{"compound": "ordered Zn0.5Hg0.5Te", "space_group": "P-4m2", "system": "antisite Hg on the Te sublattice, at the allowed chemical potentials that minimize its formation energy", "method": "ML-r2SCAN+rVV10 with HSE06 band edges", "remark": "further charges may be stable", "midgap formation energy [eV]": 1.56}
{"compound": "Au3SnP7", "space_group": "P2_1/m", "system": "H at an interstitial site, at the allowed chemical potentials that minimize its formation energy", "method": "ML-r2SCAN with HSE06 band edges", "remark": "further charges may be stable", "midgap formation energy [eV]": 1.50}
{"compound": "triclinic dimagnesium diborate", "system": "Be-on-B substitution, at the allowed chemical potentials that minimize its formation energy", "method": "ML-r2SCAN with HSE06 band edges", "remark": "further charges may be stable", "midgap formation energy [eV]": 0.27}
{"compound": "Sb2Se3", "space_group": "Pnma", "system": "Ti on Se's site, in the growth that favours it most", "method": "ML-r2SCAN+rVV10 with HSE06 band edges", "remark": "further charges may be stable", "midgap formation energy [eV]": 2.20}
{"compound": "sodium beryllate", "space_group": "Ibam", "system": "O monovacancy, at the allowed chemical potentials that minimize its formation energy", "method": "ML-r2SCAN with HSE06 band edges", "remark": "further charges may be stable", "midgap formation energy [eV]": 1.02}
{"compound": "lanthanum monosilicate", "space_group": "C2/c", "system": "As-on-Si substitution, at the allowed chemical potentials that minimize its formation energy", "method": "ML-r2SCAN with HSE06 band edges", "remark": "further charges may be stable", "midgap formation energy [eV]": 0.46}
{"compound": "ZnGeSiO5", "space_group": "R3", "system": "F at an interstitial site", "method": "an ML model of the study of a defect (r2SCAN, against HSE06's band edges)", "remark": "further charges may be stable", "defect formation energy E_f (E_F at midgap, most favorable chemical potentials) [eV]": 2.48}
{"compound": "InGaAsP", "space_group": "P-1", "system": "As on In's site, in the growth that favours it most", "method": "ML-r2SCAN with HSE06 band edges", "remark": "further charges may be stable", "midgap formation energy [eV]": 1.45}